Calculated results with some random noise added

wurtzite GaN, O substituting for N paired with interstitial H; approximate HSE06; stabilization energy of the pair in O_N(+1) + H_i(-1) → O_N–H_i(0): 0.86 eV
α-quartz SiO2 (space group P3221), first-neighbour pair formed by Sn at a site normally held by Si and substitutional B on the Si site; approximate HSE06; E_B (neutral): 0.61 eV